Estimates for ideal, clean interfaces

| Crystal | Method | Remark | Result |
|---|---|---|---|
| tetragonal MgSiAs2(110) on hexagonal BeO(10-10) | estimated r²SCAN+rVV10 | - | separation work 1 J/m^2 |
| cubic Laves phase ZrW2(110) on orthorhombic Gd3NbO7(100) | estimated r²SCAN+rVV10 | this method failed a lab check: work of separation | separation work 2.7 J/m^2 |
| cubic TiIr3(111) on 1T-PtTe2(0001) | estimated r²SCAN+rVV10 | - | separation work 2 J/m^2 |
| L12 ScRh3(100) on tetragonal BaSrTi2O6(110) [perovskite (100)] | estimated r²SCAN+rVV10 | this method failed a lab check: work of separation | separation work 2.8 J/m^2 |
| face-centered cubic Au(111) on cubic VN(100) | estimated r²SCAN+rVV10 | - | separation work 1.4 J/m^2 |
| Ce(001) on LiCl(001) (rock salt structure) | estimated r²SCAN+rVV10 | this method failed a lab check: a work of adhesion's change between two substrates | ideal work of separation (W_sep) 0.4 J/m^2 |
| Cu3Au-type VIr3(100) on cubic ScPt(110) | estimated r²SCAN+rVV10 | - | separation work 4.4 J/m^2 |
| hexagonal NbAu2(11-20) on cubic CaSe(100) | estimated r²SCAN+rVV10 | this method failed a lab check: work of separation | separation work 1.3 J/m^2 |
| Mg(0001)/Li-ended LiAlO2(101) | estimated r²SCAN+rVV10 | this method failed a lab check: a work of adhesion's change between two substrates | ideal work of separation (W_sep) 0.6 J/m^2 |
| tetragonal Mo3B2(100) on orthorhombic Sb2Se3(100) | estimated r²SCAN+rVV10 | this method failed a lab check: work of separation | separation work 2.7 J/m^2 |
| orthorhombic Rh2S3(001) on cubic Cs2GeF6(110) | estimated r²SCAN+rVV10 | - | separation work 0.4 J/m^2 |
| L12 VRh3(100) on cubic Co2MnSi(110) | estimated r²SCAN+rVV10 | - | separation work 5 J/m^2 |
| orthorhombic NiGe(101) on wurtzite-stannite Cu2CdSiSe4(010) | estimated r²SCAN+rVV10 | this method failed a lab check: work of separation | separation work 1.2 J/m^2 |
| monoclinic TaAs2(10-1) on hexagonal Pt2Ge(10-10) | estimated r²SCAN+rVV10 | - | separation work 2 J/m^2 |
| Fm-3m ThP(100) on Pnma Pt2Ge3(100) | estimated r²SCAN+rVV10 | - | separation work 2.1 J/m^2 |
| I4/mcm KInTe2(110) on Fm-3m CaSe(100) | estimated r²SCAN+rVV10 | - | separation work 0.3 J/m^2 |